Neural-network predictions for known or invented materials:

Compound; Symmetry; System; Method; Remark; Result
Ga4Al2O9; P-3c1; -; ML-r²SCAN+rVV10; -; compression modulus 246 GPa
tetragonal MnPt(001) on a monoclinic Lu2WO6(001) substrate, lattice match 3; -; -; ML-r²SCAN+rVV10 with HSE06 band edges; this method failed a lab check; Φ_Bn 0.9 eV
MgCuAs; Pnma; -; ML-GW (G0W0 from HSE06); -; estimated electronic band gap 0.4 eV
ThOS; P213; (100) surface, from the bulk band edges; ML-r2SCAN meta-GGA; -; VBM depth below vacuum 5.4 eV
W3Tl gate on amorphous HfSiO4, with 4.5 O/nm² at the interface; -; -; ML-r2SCAN meta-GGA; "a learned potential made the glass; this method failed a lab check"; effective work function (EWF) 4.7 eV
AlIn4PS6; R-3; -; ML-HSE06 with spin-orbit coupling; -; estimated electronic band gap 1.8 eV
a-WO3-GeO2-Ga2O3-In2O3 (molar ratio 36.9:35.7:13.4:14); -; -; ML-r²SCAN+rVV10; a learned potential made the glass; tensile modulus 58 GPa
BGa7Sb8; F-43m; -; ML-HSE06+D3; -; ΔH_f -0.1 eV/atom
RaSrLaZrBiO8; R3m; -; ML-HSE06 hybrid DFT; -; ΔH_f -2.6 eV/atom
GdTcAsO6; P312; -; ML-HSE06 hybrid DFT; -; estimated electronic band gap 3.3 eV
In; P63/mmc; dilute Sc solute; ML-r2SCAN meta-GGA; -; solution energy referenced to the solute's elemental chemical potential -0.7 eV
CsTa2O5F; I-4m2; -; ML-r2SCAN meta-GGA; -; hole mass 3.1 m_0